Approximate values from a learned model for real and hypothetical materials (not simulated directly).

1. Cd (0001)–MoSi-terminated Mo$_{3}$Si (001) interface: ML-r2SCAN+rVV10 (remark: this method failed a lab check) work of separation 2.11 J/m²
2. LaYO$_{3}$/SrZrO$_{3}$, coherently strained to (001)-oriented SrZr$_{0.25}$Ti$_{0.75}$O$_{3}$: an ML model of a dielectric-dependent hybrid + spin-orbit coupling (remark: this method failed a lab check) band offset VBM(LaYO$_{3}$) − VBM(SrZrO$_{3}$) 0.48 eV
3. Mn$_{4}$Rb$_{3}$SrO$_{12}$ (Im-3): ML-DFT-HSE06 predicted electronic band gap 0.00 eV
4. GeS monolayer/TiTe$_{2}$ interface: ML-r2SCAN+rVV10 unrelaxed W$_{sep}$ 0.30 J/m²
5. Al$_{0.625}$Ga$_{0.375}$As/AlAs, coherently strained to (001)-oriented GaAs$_{0.0625}$P$_{0.9375}$: ML-HSE06 + spin-orbit coupling (remark: this method failed a lab check) band offset VBM(Al$_{0.625}$Ga$_{0.375}$As) − VBM(AlAs) 0.25 eV
6. MnMo$_{8}$(3 1 0) slab (I4/mmm): ML-DFT-r2SCAN work function 3.97 eV
7. Tl(0001) on MoO2(010) (tugarinovite structure): ML-r2SCAN+rVV10 (remark: this method failed a lab check) work of separation 0.64 J/m²
8. Ca$_{2}$Ba$_{2}$As$_{2}$O (I4/mmm), at a temperature of 300 K: ML-r2SCAN+rVV10 monoisotopic lattice thermal conductivity 3.9 W/m·K
9. GaAs/Zn$_{0.6875}$Mg$_{0.3125}$S$_{0.5625}$Se$_{0.4375}$, coherently strained to (001)-oriented Si$_{0.375}$Ge$_{0.625}$: ML-HSE06 + spin-orbit coupling (remark: this method failed a lab check) band offset VBM(GaAs) − VBM(Zn$_{0.6875}$Mg$_{0.3125}$S$_{0.5625}$Se$_{0.4375}$) 1.51 eV
10. glassy bismuth tantalum oxynitride (Bi$_{0.62}$Ta$_{0.38}$O$_{0.882}$N$_{0.665}$): ML-r2SCAN+rVV10 (remark: a learned potential made the glass) Young's modulus 75 GPa
11. Ir$_{3}$TiHfLu(0001) slab (P3m1): ML-RPBE hydrogen adsorption energy calculated with the RPBE functional -0.53 eV
12. Ca4Y2Si2TeO10 (P4/mmm): ML-DFT-r2SCAN (remark: without LO-TO splitting) ω$_{max}$(Γ) 1013 cm^-1
13. Sb (0001)–LaInO$_{3}$ (001) interface: ML-r2SCAN+rVV10 with HSE06 band edges n-type SBH 1.69 eV
14. SnAg$_{2}$Pd$_{3}$ (Cmmm): ML-DFT-r2SCAN plasma energy 5.68 eV
15. Li2HgSnTe3Se (Cm): ML-r2SCAN+rVV10 formation energy -0.59 eV/atom
16. Sr3IrTi2O9 (P-3m1): ML-DFT-r2SCAN formation energy -2.89 eV/atom